Estimated by a model fitted to DFT

| Crystal | System | Functional | Remark | Energy of the 0/-1 transition above the valence band top [eV] |
|---|---|---|---|---|
| Hf0.5Zr0.5O2 in hafnia's polar orthorhombic form, with Hf and Zr in alternate (001) planes | V_Zr-K_i pair | estimated HSE06 | shallow levels aren't counted | 1.47 |